Estimates from a network trained on simulations for possibly hypothetical materials

crystal, functional, remark, predicted band gap energy by the Tauc method [eV]
amorphous Si52Y34Ca14 oxide, ML-r2SCAN with HSE06's shift, a learned potential made the glass; this method failed a lab check, 6.36
amorphous B53Ge31Ni16 oxide, ML-r2SCAN with HSE06's shift, a learned potential made the glass; this method failed a lab check, 5.45
amorphous Ge0.56Al0.44O0.89N0.59, ML-r2SCAN with HSE06's shift, a learned potential made the glass; this method failed a lab check, 3.79
"amorphous SiO2-B2O3-La2O3-P2O5 (16.4 mol% B2O3, 9.2 mol% La2O3 and 5.9 mol% P2O5, balance SiO2)", ML-r2SCAN with HSE06's shift, a learned potential made the glass; this method failed a lab check, 6.75
"amorphous P2O5-Nb2O5-Bi2O3 (25 mol% Nb2O5 and 20 mol% Bi2O3, balance P2O5)", ML-r2SCAN with HSE06's shift, a learned potential made the glass; this method failed a lab check, 4.22
"amorphous Ta2O5-ZrO2 (36.1 mol% Ta2O5, balance ZrO2)", ML-r2SCAN with HSE06's shift, a learned potential made the glass; this method failed a lab check, 4.78
"amorphous Ta2O5-Al2O3-BaO-TiO2 (18 mol% BaO, 18 mol% TiO2 and 9.8 mol% Al2O3, balance Ta2O5)", ML-r2SCAN with HSE06's shift, a learned potential made the glass; this method failed a lab check, 4.55
amorphous Sb74W17Zn9 oxide, ML-r2SCAN with HSE06's shift, a learned potential made the glass; this method failed a lab check, 3.46
amorphous B58La42 oxide, ML-r2SCAN with HSE06's shift, a learned potential made the glass; this method failed a lab check, 6.30
amorphous Hf57Ge28Si15 oxide, ML-r2SCAN with HSE06's shift, a learned potential made the glass; this method failed a lab check, 5.44
amorphous Ge44In20Te36, ML-r2SCAN with HSE06's shift, a learned potential made the glass; this method failed a lab check, 0.27
amorphous Ge0.73Ti0.21Si0.06O2, ML-r2SCAN with HSE06's shift, a learned potential made the glass; this method failed a lab check, 4.92
"amorphous Ta2O5-B2O3-Al2O3 (37 mol% B2O3 and 6 mol% Al2O3, balance Ta2O5)", ML-r2SCAN with HSE06's shift, a learned potential made the glass; this method failed a lab check, 4.89
amorphous B0.66Y0.19P0.15O0.71N0.63, ML-r2SCAN with HSE06's shift, a learned potential made the glass; this method failed a lab check, 4.68
amorphous Se44S30Si26, ML-r2SCAN with HSE06's shift, a learned potential made the glass; this method failed a lab check, 2.41
amorphous As41Te24Se22P13, ML-r2SCAN with HSE06's shift, a learned potential made the glass; this method failed a lab check, 0.89